Estimates, from a fitted model

ML-estimated heat conductivity [W/m·K]:
SnS0.04Se0.96 | 1.33
LiIrO2 | 10.2
Ni2Te2O | 15.1
Gd2ZnPdO6 | 2.54
Al2Hf2O7 | 3.41
MnSbS3 | 1.47
CsHNbF7 | 0.87
LiLu(WO4)2 | 3.05
Cu3NbS2.88Se1.12 | 2.94
orthorhombic TmBr2 (Pnnm) | 1.87
Sn3Bi2Se6 | 0.63
tetragonal Cu0.55Ag0.4InTe1.88Br0.12 (I-42d) | 1.22
VInSe4 | 1.38
CaNd3Bi5 | 9.1
ZrI4 | 0.75
chalcopyrite CdSiSb2 | 4.58
NaZnPd | 74
Dy2TaTe4 | 0.91
CoCuTe2 | 11.0
orthorhombic Sb1.8Bi0.24S2.36Se0.6 (Pnma) | 0.77
tetragonal LaSeBrO (P4/nmm) | 1.96
PrAgPd | 19.7
Na2Ta6Zn5S21 | 1.04
Ti9AlZn4Se20 | 1.23